Y4Ni15Pd3 (I4/mmm, #139) by ML-DFT-r2SCAN => imaginary dielectric function ε_2 (interband only) at 5 eV 6.92
Gd2Lu2Co6Si7 (I222) by ML-DFT-r2SCAN => imaginary dielectric function ε_2 (interband only) at 5 eV 9.8
W2IrSe2S4 (C2/m, #12) by ML-r2SCAN+rVV10 => imaginary dielectric function ε_2 (interband only) at 5 eV 10.2
W2InC (R3m) by ML-DFT-r2SCAN => imaginary dielectric function ε_2 (interband only) at 5 eV 13.7